Rough figures, taken from calculations and perturbed at random.

For the change in electron Schottky barrier height of Si-site Se at the junction of amorphous Ti₀.₃₃(Si,Ge)0.67 with Si₀.₅Ge₀.₅ (sample no. 4, layer 3, site no. 2, local environment: 1 Ge, 3 Si), approximate HSE06 (VASP, unrelaxed) yields about -0.35 eV.
Applied to Se for Ge in plane 1 (site 7, with 3 Ti, 2 Ge and 1 Si as neighbours) at a contact of amorphous Ti0.50(Si,Ge)0.50 on Si0.5Ge0.5, wide sample 3, approximate HSE06 + SOC gives the change in electron Schottky barrier height as 0.1 eV.
[approximate r²SCAN (VASP, relaxed, spin orbit: False)] The change in electron Schottky barrier height for In substituting for Si in atomic layer 2 of the interface between amorphous Ti₀.₅₀Si₀.₅₀ and Si (site 2, coordinated by 2 Ti and 4 Si, sample 9) is 0.13 eV.
For the change in electron Schottky barrier height of a-Mo₀.₃₃Si₀.₆₇/Si interface model 3 with In_Si in plane 3 (site 1, 4 Si in the first shell), approximate r²SCAN (VASP, relaxed, spin orbit: False) yields 0.03 eV.
Going by approximate HSE06 + SOC, the change in electron Schottky barrier height for Si-site Ga at the junction of amorphous Ti₀.₅₀(Si,Ge)0.50 with Si₀.₅Ge₀.₅ (sample no. 3, layer 4, site no. 1, local environment: 1 Ge, 3 Si) should be 0.56 eV.
With the approximate HSE06 (VASP, unrelaxed, k points: 2) functional, the change in electron Schottky barrier height for the phosphorus interstitial at site 1 (1 Ti, 2 Ge and 4 Si neighbours) in an amorphous Ti₀.₅₀(Si,Ge)0.50 contact layer on Si₀.₅Ge₀.₅ (sample 14) works out to 0.24 eV.
Turning to the S-on-Ge defect in atomic layer 3 (site 6, next to 1 Ge and 3 Si atoms) of the Si₀.₅Ge₀.₅/amorphous Ti₀.₅₀(Si,Ge)0.50 junction, wide sample 7, the approximate r²SCAN (VASP, relaxed, force limit: 0.01) change in electron Schottky barrier height amounts to -0.20 eV.
For the change in electron Schottky barrier height for a-Ni₀.₅₀Si₀.₅₀/Si interface model 3 with S_Si in plane 1 (site 1, 4 Si in the first shell), the approximate r²SCAN (Ansatz, on VASP's structure) value is -0.8 eV.
Approximate r²SCAN (VASP, relaxed) predicts the change in electron Schottky barrier height for S for Ge in the film (site 1, with 3 Ge and 1 Si as neighbours) at a contact of amorphous Ti0.50(Si,Ge)0.50 on Si0.5Ge0.5, sample 17 to be -0.4 eV.
Modelling S substituting for Ge in plane 3 (site 3, 3 Ge and 1 Si neighbors) at the a-Ti₀.₆₂(Si,Ge)0.38/Si₀.₅Ge₀.₅ interface, sample 4 with approximate r²SCAN (Ansatz, on VASP's structure), one finds that the change in electron Schottky barrier height is -0.50 eV.
Note on Si-site Se at the junction of amorphous Ti₀.₅₀(Si,Ge)0.50 with Si₀.₅Ge₀.₅ (sample no. 13, layer 5, site no. 2, local environment: 1 Ge, 3 Si): change in electron Schottky barrier height with approximate r²SCAN (VASP, unrelaxed, k points: 4) is about -0.77 eV.
